{"formula": "melt-quenched amorphous 37.9La₂O₃-44.1ZnO-17.9SiO₂ (mol%)", "xc": "ML-r2SCAN+rVV10", "remark": "a learned potential made the glass", "density [g/cm³]": 5.75}
{"formula": "melt-quenched amorphous Si₄₀Sb₂₉Se₃₁", "xc": "ML-r2SCAN+rVV10", "remark": "a learned potential made the glass", "density [g/cm³]": 4.21}
{"formula": "amorphous Si97Sr3 oxide", "xc": "ML-r2SCAN+rVV10", "remark": "a learned potential made the glass", "density [g/cm³]": 2.30}
{"formula": "amorphous Sn37In34Al21Ga8 oxide", "xc": "ML-r2SCAN+rVV10", "remark": "a learned potential made the glass", "density [g/cm³]": 6.04}
{"formula": "melt-quenched amorphous Zr₃₃N₆₇", "xc": "ML-DFT (r2SCAN)", "remark": "a learned potential made the glass", "density [g/cm³]": 5.34}
{"formula": "amorphous Fe73B13Co8Pb6", "xc": "ML-DFT (r2SCAN)", "remark": "a learned potential made the glass", "density [g/cm³]": 7.96}
{"formula": "melt-quenched amorphous 84TiO₂·16SiO₂", "xc": "ML-r2SCAN+rVV10", "remark": "a learned potential made the glass", "density [g/cm³]": 3.60}
{"formula": "melt-quenched amorphous Zr₀.₈₅Al₀.₁₅O₀.₂₆N₁.₁₁", "xc": "ML-r2SCAN+rVV10", "remark": "a learned potential made the glass", "density [g/cm³]": 5.30}